Approximate values from a learned model for materials that may not exist (not first-principles results):

| compound | space group | case | theory | remark | result |
|---|---|---|---|---|---|
| WSiB | Cmcm | (150) surface | ML-RPBE | - | energy of hydrogen adsorption with the revised Perdew–Burke–Ernzerhof (RPBE) functional -0.27 eV |
| I4/mmm Mn<sub>3</sub>Ga (001) on an I-42d AgInTe<sub>2</sub> (110) substrate | - | - | ML-r2SCAN+rVV10 | this method failed a lab check | work of separation 1.72 J m⁻² |
| elemental antimony (Sb) | R-3m | dilute P impurity | ML-r2SCAN+rVV10 | - | impurity solution energy relative to its pure element 0.44 eV |
| RbAg2NbS4 | I222 | - | ML-r2SCAN+rVV10 | - | direction-averaged phonon thermal conductivity of the isotopically pure crystal at room temperature from the Boltzmann transport equation with r2SCAN 0.56 W m⁻¹ K⁻¹ |
| Cr<sub>3</sub>Ge contact on Ge (110) | - | - | ML-r²SCAN | - | interfacial energy σ 1.71 J m⁻² |
| Sr<sub>4</sub>P<sub>2</sub>O (101) surface | I4/mmm | from the bulk band edges | ML-r2SCAN+rVV10 | - | ionisation energy 2.47 eV |
| P-3m1 Ta<sub>2</sub>C (01-11) deposited on I-42m Cu<sub>2</sub>HgSiTe<sub>4</sub> (001) | - | - | ML-r2SCAN+rVV10 with HSE06 band edges | this method failed a lab check | Schottky barrier to the conduction band 0.35 eV |
| amorphous (MgO)<sub>0.65</sub>(Ta<sub>2</sub>O<sub>5</sub>)<sub>0.274</sub>(SiO<sub>2</sub>)<sub>0.076</sub> | - | - | ML-HSE06 | a learned potential made the glass | estimated band gap including tail states 4.97 eV |
| La3Ru7Ga2 | R-3m | - | ML-r²SCAN | - | ħω_p 2.81 eV |
| amorphous As<sub>13</sub>Se<sub>87</sub> | - | - | ML-r2SCAN+D3 | a learned potential made the glass | ΔE<sub>form</sub> 0.06 eV per atom |
| In3Ga12As10N5 | P21/m | - | ML-r²SCAN | - | effective mass (holes) 0.43 mₑ |
| MoCu<sub>2</sub>Te<sub>4</sub> | I-42m | diffusion of interstitial Mo, path: the easiest | ML-r2SCAN on a learned potential's paths | - | activation barrier for hopping 1.08 eV |
| Ga<sub>2</sub>Zn<sub>6</sub>Cu | Immm | - | ML-r²SCAN | - | ħω_p 7.21 eV |
| C<sub>13</sub>H<sub>9</sub>N<sub>3</sub>O<sub>6</sub>S<sub>4</sub> (101) surface | P-1 | from the bulk band edges | ML-HSE06 | - | ionisation energy 6.01 eV |
| Sr<sub>3</sub>Cu on a-ZrO<sub>2</sub> | - | - | ML-r²SCAN | a learned potential made the glass; this method failed a lab check | effective workfunction Φ<sub>eff</sub> 3.54 eV |
| RuAg<sub>2</sub>NiF<sub>8</sub> | P2/m | - | ML-r2SCAN and HSE06 | - | high-frequency relative permittivity 2.93 |